Approximate values: calculated results with some random noise added.

We report the approximate r2SCAN+rVV10 with HSE06 band edges E<sub>c</sub>(film) - E<sub>c</sub>(substrate) for an orthorhombic SrCO<sub>3</sub>(101)/rhombohedral LaAlO<sub>3</sub>(01-12) heterostructure as -0.1 eV.
Entry for oxygen substituted for arsenic at the interface of Al<sub>0.25</sub>Ga<sub>0.75</sub>As grown on GaAs(001) (0.78×10¹⁴ cm⁻²): approximate r²SCAN ΔE<sub>seg</sub> (Al<sub>0.25</sub>Ga<sub>0.75</sub>As bulk → interface) = about -0.05 eV.
For the association energy for (Al<sub>Ga</sub>–N<sub>O</sub>) (q = +3) from Al<sub>Ga</sub> (q = 0) + N<sub>O</sub> (q = +3) (positive means attraction) of Al on Ga's site next to N on O's site in β-Ga2O3 (C2/m) (remark: Al_Ga–N_O(+3) has rearranged away from the named sites), approximate PBE0 yields about 0.06 eV.
The approximate r²SCAN number for the segregation energy normalized by the number of defects of a Σ5(310) boundary in Mo with co-segregated C (interstitial positions 1 and 2) and O (small-volume substitutional position) is -1.40 eV.
For the segregation energy normalized by the number of defects for a Σ11(332) grain boundary in Cu with S for its roomy atom, the approximate LDA (VASP, on a learned potential's structure, mesh ang: 32) value is -0.7 eV.
Going by approximate HSE, the trap depth E<sub>c</sub> − E<sub>t</sub> (0/2+) for a defect pair of an Ag substitutional on Cd and a P substitutional on Te in CdTe (remark: the host may rearrange around Ag_Cd–P_Te(0)) should be 1.21 eV.
The approximate HSE prediction for the association energy for neutral defects (positive means attraction) of a defect pair of an Al substitutional on Zn and an In substitutional on Zn in ZnSe is about -0.2 eV.
With approximate r²SCAN, the trap level E<sub>t</sub> − E<sub>v</sub> (-/0) for a defect pair of an In substitutional on Zn and the Zn vacancy in ZnO is about 0.62 eV.
Going by approximate HSE, the association energy for E<sub>F</sub> at midgap (positive means attraction) for a defect pair of an O substitutional on N and an O substitutional on N in BN (F-43m) should be -0.56 eV.
If approximate r²SCAN is used for substitutional Bi on Ge or Si sites at the Ge/Si<sub>0.25</sub>Ge<sub>0.75</sub>(001) interface (1.59×10¹⁴ cm⁻²) (remark: the alloy is an ordered stand-in), the resulting dopant segregation energy (interface minus Ge bulk) is 0.00 eV.
For a vertical Bi<sub>2</sub>Te<sub>2</sub>S/MoSi<sub>2</sub>N<sub>4</sub> heterostructure of monolayers, the E<sub>c</sub>(top layer) - E<sub>c</sub>(bottom layer) expected from approximate r2SCAN+rVV10 with HSE06 band edges is about -1.4 eV.
Estimated impurity-vacancy binding energy (positive for attraction) for the Ru–vacancy pair moving on the Cu sublattice in Cu (approximate r²SCAN): 0.01 eV.
Question: For the GaAs<sub>0.5625</sub>P<sub>0.4375</sub>–In<sub>0.0625</sub>Al<sub>0.8125</sub>Ga<sub>0.125</sub>P heterointerface on a (001) GaP substrate, what is the E<sub>v</sub>(first layer) - E<sub>v</sub>(second layer) in approximate HSE06+SOC? Answer: about 0.92 eV.
With approximate HSE, the trap depth E<sub>c</sub> − E<sub>t</sub> (+/3+) for a defect pair of a C substitutional on O and the H interstitial in monoclinic HfO<sub>2</sub> is 2.9 eV.
